compound & space group & case & method & remark & result \\
\hline
potassium tantalum sulfide KTaS5 & P21/c, No. 14 & - & ML-r2SCANh & - & static dielectric constant 8.9 \\
cubic Au(100)/cubic Cu3NbS4(100), lattice match 4 & - & - & ML-r2SCAN+rVV10 with HSE06 band edges & this method failed a lab check & electron barrier 1.12 eV \\
GeSe monolayer/Au(110) interface & - & - & ML-r2SCAN+rVV10 with HSE06 band edges & this method failed a lab check & electron barrier 0.95 eV \\
Cr2NaO11VZr & P-421c, No. 114 & - & ML-r²SCAN & - & predicted band gap 2.29 eV \\
Zn(0001)/SiC(10−10) (4H structure) stack & - & - & ML-r2SCAN+rVV10 with HSE06 band edges & - & electron barrier 1.64 eV \\
copper zinc aluminum selenide CuZn2AlSe4 & I-42m, No. 121 & neutral missing Cu atom, μ_Cu at the Cu-rich limit & ML-r²SCAN & - & formation energy 0.52 eV \\
3C-SiC(001) contacted by HfH2 & - & - & ML-r2SCAN with HSE06 band edges & this method failed a lab check & electron barrier 0.42 eV \\
Ba3S9ScSe3 & P21, No. 4 & (100) surface plane, from the bulk band edges & ML-r2SCAN+rVV10 & - & ionization energy 4.93 eV \\
strontium vanadium sulfide Sr3V2S8 & R-3m, No. 166 & - & ML-HSE & - & predicted band gap 2.01 eV \\
amorphous Se0.82Sn0.11Sb0.07 & - & - & ML-r2SCAN with HSE06's shift & a learned potential made the glass; this method failed a lab check & predicted Tauc gap 1.22 eV \\
H2Mg3O2 & R-3m, No. 166 & - & ML-r2SCAN+rVV10 & - & hole mass 1.90 m_e \\
amorphous La0.62Ba0.38O1.31 & - & - & ML-r2SCAN with HSE06's shift & a learned potential made the glass; this method failed a lab check & predicted Tauc gap 4.33 eV \\
orthorhombic GeSe(100) on top of cubic KCl(100), lattice match 2 & - & - & ML-r2SCAN+rVV10 & this method failed a lab check & work of separation 0.24 J/m² \\
amorphous Al2O3–BeTi interface & - & - & ML-r²SCAN & a learned potential made the glass; this method failed a lab check & effective work function 3.71 eV \\
I4/mcm Fe2B(001) on P21/c LaTaO4(100) & - & - & ML-r2SCAN+rVV10 with HSE06 band edges & this method failed a lab check & electron barrier 0.73 eV \\
(W,Ta)Ox-inserted amorphous SiO2/HfO2 (inserted cations: 75% W, 25% Ta) & - & - & ML-r²SCAN & a learned potential made the glass; this method failed a lab check; the HfO2 is largely crystalline & threshold shift -0.216 V \\
Tb2Rh3Sn & P-3m1 & (0001) surface & ML-r2SCAN+rVV10 & - & work function 4.21 eV \\
SiSe & Cmc21 & - & ML-r2SCAN and r2SCAN+rVV10 & - & static dielectric constant 9.9 \\
Fm-3m Th(100) on I-42d AgInS2(101) & - & - & ML-r2SCAN+rVV10 with HSE06 band edges & this method failed a lab check & electron barrier -0.03 eV \\
Cr & Im-3m, No. 229 & dilute-limit Se incorporation & ML-r²SCAN & - & heat of solution from its element 1.61 eV \\
gold magnesium selenide AuMg5Se4 & I4/mmm, No. 139 & neutral missing Se atom, μ_Se at the Se-rich limit & ML-r2SCAN+rVV10 & - & formation energy 3.53 eV \\
Nb2MnNi2Ga & C2 & - & ML-r²SCAN & - & shear modulus 89 GPa \\
chromium titanium tantalum oxide CrTiTaO6 & P42nm, No. 102 & (100) surface plane & ML-RPBE & - & adsorption energy of O by RPBE 1.89 eV \\
junction between β-Al0.25In0.5Ga1.25O3 and β-Al1.25In0.5Ga0.25O3, (001) orientation, at the in-plane lattice constant of β-Ga2O3 & - & - & an ML model of a dielectric-dependent hybrid + spin-orbit coupling & this method failed a lab check & hole barrier from the first layer into the second 0.31 eV \\